ML-r2SCAN predicts that Sn4Ni6Mn3B2 (Cm, monoclinic) has an interband imaginary permittivity ε″ at 1.5 eV of 23.5.